non-crystalline Si–Y–Al–O–N (23.3 at.% Si, 8.4 at.% Y, 6.5 at.% Al, 47.6 at.% O and 14.2 at.% N) was studied in ML-r2SCAN with HSE06's shift (remark: a learned potential made the glass; this method failed a lab check), where its estimated Tauc-plot optical bandgap equals 5.2 eV.
non-crystalline GaGeTe (atomic ratio Ga:Ge:Te = 15:12:73) was studied in ML-r2SCAN with HSE06's shift (remark: a learned potential made the glass; this method failed a lab check), where its estimated Tauc-plot optical bandgap equals 0.6 eV.